Crystal, Symmetry, System, Functional, Remark, Result
hexagonal Y2Fe16Si3Ni6Ir7, P-6m2, (0001) surface plane, ML-DFT (r2SCAN), -, work function 4.31 eV
tetragonal Mn2MgTe3, I4/mmm, -, ML-r2SCAN+rVV10, -, predicted band gap 0.62 eV
orthorhombic Pt3SrB2, Pbam, -, ML-DFT (r2SCAN), -, shear elastic modulus 60 GPa
Ba6SeS4, Cmcm, -, ML-r2SCAN+rVV10, -, bulk modulus B_0 37.2 GPa
trigonal Ni4Ba, P-3, -, ML-OFR2, -, predicted band gap 0.00 eV
a-SiO2/a-HfO2 (oxide layer: 75% Nb + 25% Ac), -, -, ML-DFT (r2SCAN), a learned potential made the glass; this method failed a lab check; the HfO2 is largely crystalline, shift in threshold voltage -0.288 V
"Si0.03125Ge0.96875/Sn, strained to GaAs (001)", -, -, ML-HSE06+SOC, this method failed a lab check, valence band offset ΔE_v (positive if lower in Sn) -0.11 eV
triclinic CuP2O6, P-1, "vacancy-mediated copper self-diffusion, ion charge: 2, path: the easiest", ML-r2SCAN on a learned potential's paths, -, migration barrier E_m 1.38 eV
orthorhombic Ag2Ca5Sb, Pbam, -, ML-DFT (r2SCAN), -, predicted band gap 0.00 eV
LiTaO3(11-20) (R3c) on Bi2TeO6(010) (Cmce), -, -, ML-r2SCAN+rVV10 with HSE06 band edges, -, valence band offset ΔE_v (positive if lower in Bi2TeO6) -0.65 eV
rhombohedral AlBe3CuO5, R3m, -, ML-DFT (r2SCAN), -, electron effective mass 0.88 m0
4H-SiC channel with an amorphous Al0.6P0.4O1.9 dielectric, -, -, ML-r2SCAN with hybrid band edges, a learned potential made the glass; this method failed a lab check, conduction band offset ΔE_c (positive if lower in 4H-SiC) 2.56 eV